Estimated by a model fitted to DFT

1. NaCl (100) [Fm-3m]/ZnGeP2 (100) [I-42d] interface: estimated r²SCAN+rVV10 work of separation 0.24 J/m^2
2. Mo(110) on TaSi2(10−11) (C40 structure): estimated r²SCAN+rVV10 (remark: this method has passed no lab check, and failed one on pairs that react) work of separation 4.29 J/m^2